Approximate values: calculated results with some random noise added.

The short answer is that the approximate DFT-HSE06 (+/2+) level's depth below the conduction band minimum for a nearest-neighbor $\mathrm{P_{Ge}}$–$\mathrm{Sb_{Si}}$ pair in zinc blende SiGe (alloy with ordered site occupancy) (remark: P_Ge–Sb_Si(+2) can rearrange into a lower defect) is 0.54 eV.
The entry for a nearest-neighbor $\mathrm{C_{O}}$–$\mathrm{Mg_{Zr}}$ pair in monoclinic zirconium dioxide records the approximate DFT-HSE06 (0/2+) level's depth below the conduction band minimum as about 1.97 eV.
Evaluating the donor ionization energy (0/+) for a nearest-neighbor $\mathrm{Al_{Si}}$–$\mathrm{Si_{Hf}}$ pair in tetragonal hafnium silicate (HfSiO$_{4}$) (I4$_{1}$/amd) (remark: Al_Si–Si_Hf(+1) can rearrange into a lower defect; Al_Si–Si_Hf can rearrange into a lower defect; the host may rearrange around Al_Si–Si_Hf(+1)) with approximate DFT-HSE06 gives 7.14 eV.
For the (−/0) level's depth below the conduction band minimum of the point defect $\mathrm{Ga_{P}}$ in indium phosphide (InP), approximate DFT-HSE06 yields about 0.16 eV.
The (3−/−) level's depth below the conduction band minimum that approximate DFT-HSE06 assigns to the point defect $\mathrm{W_{Hf}}$ in orthorhombic hafnia (HfO$_{2}$) (Pca2$_{1}$) is 0.72 eV.
The approximate DFT-HSE06 result for the (−/0) level's depth below the conduction band minimum of the point defect $\mathrm{Li_{Zn}}$ in monoclinic IGZO (InGaZnO$_{4}$) (P2/m, alloy with ordered site occupancy) is 2.53 eV.
The approximate DFT-HSE06 result for the donor ionization energy (0/+) of Mg on Sc's site next to a vacancy of Sc in cubic Sc2O3 (Ia-3) (remark: Mg_Sc–v_Sc(+1) can rearrange into a lower defect; the host may rearrange around Mg_Sc–v_Sc(+1)) is about 4.91 eV.
With approximate DFT-HSE06, the (0/2+) level's depth below the conduction band minimum for a vacancy of S next to a vacancy of S in zinc-blende ZnS (F-43m) is 1.87 eV.
For C on Al's site next to Cl on O's site in alpha-Al2O3 (R-3c) (remark: a lower state of C_Al–Cl_O(+3) may be missing; C_Al–Cl_O can rearrange into a lower defect), the approximate DFT-HSE06 (2+/3+) level's depth below the conduction band minimum is about 7.37 eV.
The (3−/2−) level's depth below the conduction band minimum for a nearest-neighbor $\mathrm{Mg_{Hf}}$–$\mathrm{Ti_{Hf}}$ pair in monoclinic HZO (HfZrO$_{4}$) (Pc, alloy with ordered site occupancy), according to approximate DFT-HSE06, is about 1.2 eV.
Turning to Al on C's site next to a vacancy of C in C (Fd-3m) (remark: Al_C–v_C(-3) may not be converged), the approximate DFT-HSE06 (3−/2−) level's depth below the conduction band minimum amounts to about 1.02 eV.
For Mg on Si's site next to P on Si's site in 4H-SiC (P63mc), the approximate DFT-HSE06 donor ionization energy (0/+) is about 3.07 eV.
For Ca on Al's site next to Ga on Al's site in alpha-Al2O3 (R-3c) (remark: some electrons of Ca_Al–Ga_Al(-3) may be the host's own), the approximate DFT-HSE06 (3−/−) level's depth below the conduction band minimum is about -0.3 eV.
Method: approximate DFT-HSE06; property: (3−/2−) level's depth below the conduction band minimum; structure: a nearest-neighbor $\mathrm{Al_{Zr}}$–$\mathrm{Si_{Hf}}$ pair in monoclinic HZO (HfZrO$_{4}$) (Pc, alloy with ordered site occupancy) (remark: some electrons of Al_Zr–Si_Hf(-2) may be the host's own; some electrons of Al_Zr–Si_Hf(-3) may be the host's own); value: 0.53 eV.
The approximate DFT-HSE06 functional places the (2−/0) level's depth below the conduction band minimum for a nearest-neighbor $\mathrm{La_{Zr}}$–$\mathrm{Y_{Zr}}$ pair in m-zirconium dioxide at about 4.07 eV.
With the approximate DFT-HSE06 functional, the donor ionization energy (0/+) for a nearest-neighbor $\mathrm{Ca_{Al}}$–$\mathrm{Hf_{Al}}$ pair in α-aluminum oxide works out to 7.77 eV.
Density functional theory with approximate DFT-HSE06 puts the (3+/5+) level's depth below the conduction band minimum for a nearest-neighbor $\mathrm{Mg_{Hf}}$–$\mathrm{N_{O}}$ pair in polar orthorhombic hafnia (Pca2$_{1}$) (remark: the host may rearrange around Mg_Hf–N_O(+5); Mg_Hf–N_O(+5) may not be converged) at about 5.4 eV.
